NbN/AlGaAs₂(001) interface / ML-r²SCAN / interfacial energy 0.28 J/m²
Zr₂Ga/SiGe(001) interface / ML-r²SCAN / interfacial energy -0.23 J/m²
Ni₃Si/Ga₂AsSb(110) interface / ML-r²SCAN / interfacial energy 1.05 J/m²
NiAs₂/BeTe(110) interface / ML-r²SCAN / interfacial energy 1.15 J/m²
TaPt3 on AlGaN2(000-1) / ML-r²SCAN / interfacial energy 2.08 J/m²
ScGa/AlSb(001) interface / ML-r²SCAN / interfacial energy 0.13 J/m²
ZrOs2 on Ge(001) / ML-r²SCAN / interfacial energy 0.59 J/m²
HfPt₃/CdSe(0001) interface / ML-r²SCAN / interfacial energy 1.19 J/m²
Ti₃Cu₄/InAlAs₂(110) interface / ML-r²SCAN / interfacial energy 0.06 J/m²
Hf₅Si₃/Si(001) interface, with Te segregation / ML-r²SCAN / interfacial energy 1.03 J/m²
Ti3Ga on Si(111), with segregated Pt / ML-r²SCAN / interfacial energy -0.50 J/m²
ZrZn₂/GaAs(110) interface / ML-r²SCAN / interfacial energy 0.29 J/m²
MgEr/c-BN(110) interface / ML-r²SCAN / interfacial energy 1.91 J/m²
YZn₁₂/InAs(110) interface / ML-r²SCAN / interfacial energy 0.63 J/m²
PtGe₂/AlGaSb₂(001) interface / ML-r²SCAN / interfacial energy 0.33 J/m²
Rh₃Te₂/InAlP₂(001) interface / ML-r²SCAN / interfacial energy 0.27 J/m²
ZrZn₂/Si(001) interface / ML-r²SCAN / interfacial energy 0.26 J/m²
WN/Si(111) interface / ML-r²SCAN / interfacial energy -1.69 J/m²
ScNi on AlAs(110) / ML-r²SCAN / interfacial energy -0.20 J/m²
Eu on diamond(111) / ML-r²SCAN / interfacial energy 2.70 J/m²
TiCu₂Al/3C-SiC(110) interface / ML-r²SCAN / interfacial energy 2.08 J/m²
GdSi2 on InGaAs2(001) / ML-r²SCAN / interfacial energy -0.53 J/m²
PtSn₂/InAlAs₂(001) interface / ML-r²SCAN / interfacial energy 0.76 J/m²
YSb/AlGaN₂(0001) interface / ML-r²SCAN / interfacial energy 0.80 J/m²
Zr₃Au/CdZnTe₂(110) interface / ML-r²SCAN / interfacial energy 0.21 J/m²
AuPb₂/AlGaN₂(0001) interface / ML-r²SCAN / interfacial energy 1.46 J/m²
Au on Ga2AsP(001) / ML-r²SCAN / interfacial energy 0.57 J/m²
TiIr/SiGe(001) interface / ML-r²SCAN / interfacial energy 0.63 J/m²
HfB2 on InAlP2(001) / ML-r²SCAN / interfacial energy 1.52 J/m²
ZrSi/diamond(111) interface / ML-r²SCAN / interfacial energy 3.11 J/m²
Ti₅Ge₃/c-BN(001) interface / ML-r²SCAN / interfacial energy 3.05 J/m²
TiSe on BP(001) / ML-r²SCAN / interfacial energy 1.19 J/m²